Estimates, from a fitted model

For each compound: ML-estimated Debye characteristic temperature [K]; ML-estimated highest Raman-active frequency [cm-1]; ML-estimated thermal conductivity [W/(m K)]; ML-estimated bulk modulus B [GPa]; ML-estimated Youngs modulus [GPa]
Sr0.8Eu0.2As3: 218 266 0.92 39.2 57
Ca0.33Sm1.67CoO4: 421 679 2.09 155 172
CrCdPO: 312 531 3.85 103 117
ZnAlYS4: 345 455 2.10 65 78
Na2CeSnSb3: 190 216 1.02 34.0 43.4
Nb0.42Zr0.58: 187 224 11.7 112 57
Zr3Bi: 183 219 6.5 94 107
Co0.89Pt1.11: 311 229 46.3 230 239
YRuPO: 415 566 10.0 147 184
RbZnBi: 159 166 1.87 25.0 35.2
YCr2SiC: 504 621 9.7 140 221
H10PdC20S2Br2F12: 192 3134 1.87 9.7 10.7
Er2Rh3Ce9: 133 178 0.78 37.1 39.1
SrCa2Mn6Sb4P2: 265 299 2.81 46.1 73
V20.4Ru5.7Ge0.2Si3.7: 512 396 14.3 221 271
Ni3O2Se: 384 450 6.4 144 142
Fe(BiTe2)2: 147 163 1.38 28.3 39.9
Mg3SiIr: 382 401 13.4 94 135
Cs8NaC5O5: 137 1557 0.74 19.0 18.7
Ir0.9114Ni0.0186Te2: 217 201 7.3 101 111
Bi2PdIr (space group P63/mmc): 176 185 24.0 114 103
BaCa0.6Sr0.4Ge: 205 184 0.77 30.9 43.0
CaCrFe4As2P12: 629 499 6.1 141 261
Cr1.48Fe0.52As (space group P-62m): 354 302 4.28 120 150